rhombohedral RaBaSSe (space group R3m); ML-r²SCAN+rVV10 and r²SCAN; highest e31,f under substrate clamping 0.067 C/m²
orthorhombic Au2MnGeS4 (space group I222); ML-r²SCAN+rVV10 and r²SCAN; highest e31,f under substrate clamping 0.219 C/m²
orthorhombic Ag2GeSe2S (space group Cmc2_1); ML-r²SCAN+rVV10 and r²SCAN; highest e31,f under substrate clamping 0.273 C/m²
monoclinic Y2SiTe3Se2 (space group P2_1); ML-r²SCAN+rVV10 and r²SCAN; highest e31,f under substrate clamping 0.54 C/m²
rhombohedral SnRh2ZnO6 (space group R3); ML-r2SCAN meta-GGA; highest e31,f under substrate clamping 0.85 C/m²
Ca6YAlSn2TeO7 (space group P21); ML-r2SCAN meta-GGA; highest e31,f under substrate clamping 0.344 C/m²
tetragonal ordered InGe0.5Si0.5 (space group I-42d); ML-r2SCAN meta-GGA; highest e31,f under substrate clamping 0.043 C/m²
Li2MgSiTe4 (space group I-42m); ML-r²SCAN+rVV10 and r²SCAN; highest e31,f under substrate clamping 0.139 C/m²
orthorhombic K2SbScS5 (space group Cmc2_1); ML-r²SCAN+rVV10 and r²SCAN; highest e31,f under substrate clamping 0.242 C/m²
Na2CoSnO4 (space group Pc); ML-r²SCAN+U and HSE06; highest e31,f under substrate clamping 1.17 C/m²
orthorhombic AlBi3Se6 (space group Cmc2_1); ML-r²SCAN+rVV10 and r²SCAN; highest e31,f under substrate clamping 1.31 C/m²
tetragonal ordered Mg0.4Cd0.6Te0.2Se0.8 (space group I-4m2); ML-r²SCAN+rVV10 and r²SCAN; highest e31,f under substrate clamping 0.238 C/m²
Zn2GeSiP4 (space group I-4); ML-r2SCAN meta-GGA; highest e31,f under substrate clamping 0.102 C/m²
SrBi3Sc3TiO12 (space group R3); ML-r²SCAN+U and HSE06; highest e31,f under substrate clamping 5.3 C/m²
monoclinic CsTi3O19P5 (space group Cm); ML-r2SCAN meta-GGA; highest e31,f under substrate clamping 0.327 C/m²
tetragonal ordered NbPtSn0.5Ge0.5 (space group I-42d); ML-r2SCAN meta-GGA; highest e31,f under substrate clamping 0.210 C/m²
monoclinic Ba2SrSiSnAu2S8 (space group C2); ML-r²SCAN+rVV10 and r²SCAN; highest e31,f under substrate clamping 0.38 C/m²
cubic AlLiSi (space group F-43m); ML-r2SCAN meta-GGA; highest e31,f under substrate clamping 0.46 C/m²
tetragonal Cu4Bi4O4Se3S (space group P4mm); ML-r2SCAN meta-GGA; highest e31,f under substrate clamping 0.284 C/m²
tetragonal SnSr4S5 (space group I4); ML-r²SCAN+rVV10 and r²SCAN; highest e31,f under substrate clamping 0.234 C/m²
monoclinic BiAlGd2O6 (space group C2); ML-r2SCAN meta-GGA; highest e31,f under substrate clamping 0.96 C/m²
hexagonal Ga2Ti3Y3Na3O15 (space group P6_3mc); ML-r2SCAN meta-GGA; highest e31,f under substrate clamping 0.259 C/m²
hexagonal BaAgP3O9 (space group P-6c2); ML-r2SCAN meta-GGA; highest e31,f under substrate clamping 0.098 C/m²
orthorhombic TlH2AsS3 (space group Pna2_1); ML-r2SCAN meta-GGA; highest e31,f under substrate clamping 0.203 C/m²